A fitted model's guesses for materials that may not exist (not simulated directly).

With ML-r²SCAN+rVV10 with HSE06 band edges, we obtain for the Cu3Au (111)/ML GaS junction (remark: this method failed a lab check) an electron barrier of 0.6 eV.

With ML-r²SCAN+rVV10 with HSE06 band edges, we obtain for monolayer phosphorene on In(001) (remark: this method failed a lab check) an electron barrier of 0.3 eV.